Within ML-r2SCAN, a Nb5Si3(321) slab (I4/mcm, #140) is found to have a surface formation energy of 2.59 J/m².
an YNbAl6(110) slab (P4/mmm, #123) was studied in ML-r2SCAN, where its surface formation energy equals 1.51 J/m².
Within ML-r2SCAN+rVV10, a Ra(PF6)2(-111) slab (P1, #1) is found to have a surface formation energy of 0.19 J/m².
a Ge4S(210) slab (P-421c, #114) was studied in ML-RPBE, where its surface formation energy equals 0.50 J/m².
an AlTiN(10-17) slab (R3m, #160) was studied in ML-r2SCAN, where its surface formation energy equals 1.45 J/m².
Within ML-r2SCAN, a Pd5SbSe2(001) slab (I4/mmm, #139) is found to have a surface formation energy of 0.10 J/m².
a Ta4CuRhS8(310) slab (I-43m, #217) was studied in ML-r2SCAN+rVV10, where its surface formation energy equals 0.94 J/m².
Within ML-PBEsol, the (211) surface of HfTiMn4 (F-43m) is found to have a surface formation energy of 3.12 J/m².
a GaAs(001) slab (P42/mnm, #136) was studied in ML-r2SCAN, where its surface formation energy equals 0.64 J/m².
Within ML-r2SCAN+rVV10, a CdZnIn4Se4S4(110) slab (P-4, #81) is found to have a surface formation energy of 0.67 J/m².
Within ML-r2SCAN+rVV10, the (0001) surface of CaAc2Hg4S8 (R-3) is found to have a surface formation energy of 0.42 J/m².
Within ML-r2SCAN+rVV10, an In2AsTe(111) slab (P4/mmm, #123) is found to have a surface formation energy of 0.47 J/m².